# Values estimated by a neural network for possibly hypothetical materials (not simulated directly)

formula; space group; functional; remark; top zone-centre optical mode [cm^-1]
iridium tin oxide (Ir2SnO4); No. 88; ML-r2SCAN+U; without LO-TO splitting; 683
Ni-Nb compound NiNb; No. 198; ML-r2SCAN; without LO-TO splitting; 270
cesium rubidium chromium oxide (Cs2RbCrO4); No. 5; ML-r2SCAN; without LO-TO splitting; 807
C6H10N2O2; No. 33; ML-r2SCAN0; without LO-TO splitting; 3332
strontium titanium oxide (Sr4Ti3O10); No. 139; ML-r2SCAN; without LO-TO splitting; 722
Sb6S5; No. 12; ML-r2SCAN+rVV10; without LO-TO splitting; 283
sodium iron oxide (NaFeO4); No. 15; ML-r2SCAN; without LO-TO splitting; 992
holmium scandium germanide (Ho2ScGe2); No. 127; ML-r2SCAN; without LO-TO splitting; 239
lanthanum tantalum oxide (La3TaO7); No. 62; ML-r2SCAN; without LO-TO splitting; 816
Sn2MoO10Se2; No. 62; ML-r2SCAN; without LO-TO splitting; 961
vanadium nitride (V2N); No. 129; ML-r2SCAN+rVV10; without LO-TO splitting; 667
IrGaScZrO8; No. 7; ML-r2SCAN+U; without LO-TO splitting; 785
RhPSe; Pbcn; ML-r2SCAN; without LO-TO splitting; 438
Ba3Ge2O7; P21/c; ML-r2SCANh; without LO-TO splitting; 831
Cl; No. 64; ML-r2SCAN+rVV10; without LO-TO splitting; 399
Ag3Rb3K6Se4O2; No. 72; ML-r2SCAN; without LO-TO splitting; 430